# Machine-learning estimates for known or invented materials (not calculations)

Calculations on La1 Pt2 Si1 (No. 63) with ML-DFT-r2SCAN yield a formation energy of -1.2 eV per atom.
Calculations on Ti(0001) on HfSiO4(101) (zircon structure) with ML-r2SCAN+rVV10 (remark: this method failed a lab check) yield a work of separation of 2.3 J/m².
Calculations on a Mn atom occupying a Ca lattice site in Ca2 O4 Si1 (No. 14) with ML-DFT-HSE06 (remark: further charges may be stable) yield a transition level above valence band (+1/0) of 1.7 eV.
Calculations on RbNaCeF6 (P-31c) with ML-DFT-HSE06 yield a predicted band gap of 5.5 eV.
With ML-DFT-r2SCAN, we obtain for the (210) surface of RuSn2 (Pnma) a work function of 4.4 eV.
Calculations on Ag5 F5 O1 (No. 12) with ML-DFT-HSE06 yield a predicted band gap of 0.1 eV.
With ML-r2SCAN+rVV10, we obtain for amorphous (La2O3)0.392(Al2O3)0.275(SrO)0.333 (remark: a learned potential made the glass) a density of 5.0 g/cm³.
With an ML model of a learned potential, we obtain for amorphous (Sc2O3)0.491(La2O3)0.396(SiO2)0.113 a density of 4.9 g/cm³.
Calculations on a Mn atom occupying a Ge lattice site in Ge1 O5 Te1 (No. 2) (in the growth that favours it most) with ML-r2SCAN with HSE06 band edges (remark: further charges may be stable) yield a formation energy with Fermi level in mid gap of 0.9 eV.
With ML-DFT-r2SCAN, we obtain for HfMg2TiSb4 (P1) a plasma frequency of 2.1 eV.
With ML-DFT-r2SCAN, we obtain for As4 Ba3 Mn4 Te5 Zn4 (No. 115) a bulk modulus of 48 GPa.
Calculations on the interface between NbB and ZnSe (110) with ML-DFT-r2SCAN yield an interface energy of 1.6 J/m².
Calculations on Ba6Hf5O16 (I4/mmm) with ML-r2SCAN+rVV10 yield a shear modulus of 89 GPa.
With ML-DFT-r2SCAN, we obtain for a Sr3Ca/amorphous SiO2 gate stack (remark: a learned potential made the glass; this method failed a lab check) an effective work function of 2.9 eV.
With ML-r2SCAN+rVV10 with HSE06 band edges, we obtain for trigonal BiPO4 (10-10) deposited on cubic SrO (100) a valence offset (film less substrate) of -1.7 eV.
With ML-DFT-r2SCAN, we obtain for Al1 B1 Bi2 Y1 (No. 123) a plasma frequency of 4.9 eV.
With ML-DFT-r2SCAN, we obtain for the (112) surface of ZnRh2SiS6 (P42/nmc) an ionization energy of 5.7 eV.
Calculations on Co3 O6 Tl1 (No. 12) with ML-r2SCAN+U yield a formation energy of -1.1 eV per atom.
Calculations on H1 Hg1 I1 (No. 5) with ML-r2SCAN+rVV10 yield a bulk modulus of 12 GPa.
Calculations on C2/m Sc2Si2O7(010) on I41/a SrWO4(101) with ML-r2SCAN+rVV10 (remark: this method failed a lab check) yield a work of separation of 1.5 J/m².
Calculations on the β-Al0.25In0.5Ga1.25O3/β-AlGa0.75In0.25O3 heterojunction (substrate: β-Ga2O3(−201)) with an ML model of a dielectric-dependent hybrid + spin-orbit coupling (remark: this method failed a lab check) yield a hole barrier from the first layer into the second of 0.4 eV.
With an ML model of a dielectric-dependent hybrid + spin-orbit coupling, we obtain for SrZrO3/KSbO3 on SrTiO3(001) (remark: this method failed a lab check) a hole barrier from the first layer into the second of 0.1 eV.
With ML-r2SCAN+U, we obtain for Mn2(AsO4)(OH) (Pnnm) a bulk modulus of 76 GPa.
Calculations on amorphous Ti30Ca16Ge26Se28 (at.%) with ML-r2SCAN with HSE06's shift (remark: a learned potential made the glass; this method failed a lab check) yield a predicted Tauc gap of 2.1 eV.